Surrogate-model predictions for materials that may not exist (not first-principles results):

According to ML-r2SCAN meta-GGA, HfIrCaGa (space group I-4m2, No. 119) has a bandwidth of hyperbolic dispersion of 0.000 eV.

According to ML-r2SCAN meta-GGA, TiAu3Mo4 (space group P4/mmm, No. 123) has a bandwidth of hyperbolic dispersion of 0.000 eV.

According to ML-r2SCAN meta-GGA, Th2Pd2Al (space group P4/mbm, No. 127) has a bandwidth of hyperbolic dispersion of 0.000 eV.

At the ML-r2SCAN meta-GGA level, CuAsTeSe (space group P21/m, No. 11) shows a bandwidth of hyperbolic dispersion of 0.000 eV.

According to ML-r2SCAN meta-GGA, Zr2Pd4CuRh3 (space group P-4m2, No. 115) has a bandwidth of hyperbolic dispersion of 0.000 eV.

According to ML-r2SCAN meta-GGA, V2Ni9Al (space group P4/mmm, No. 123) has a bandwidth of hyperbolic dispersion of 0.000 eV.

According to ML-r2SCAN meta-GGA, Ni2ZnAs (space group Pmmn) has a bandwidth of hyperbolic dispersion of 0.000 eV.

At the ML-r2SCAN+rVV10 level, La4AgTe2Se (space group P2/m, No. 10) shows a bandwidth of hyperbolic dispersion of 0.000 eV.

According to ML-r2SCAN meta-GGA, DyCu2P2 (space group P4mm, No. 99) has a bandwidth of hyperbolic dispersion of 0.001 eV.

At the ML-r2SCAN meta-GGA level, NbPd12Ni3 (space group P-1, No. 2) shows a bandwidth of hyperbolic dispersion of 0.000 eV.

At the ML-r2SCAN meta-GGA level, Sc8As3P3B (space group R-3m, No. 166) shows a bandwidth of hyperbolic dispersion of 0.000 eV.

According to ML-r2SCAN meta-GGA, CaRu2In2 (space group P4/mbm, No. 127) has a bandwidth of hyperbolic dispersion of 0.000 eV.